Rough figures, taken from calculations and perturbed at random

4H-silicon carbide [P6_3mc], vanadium-for-Si substitution by approximate HSE06 hybrid DFT → trap depth E_c − E_t (0/−) 0.63 eV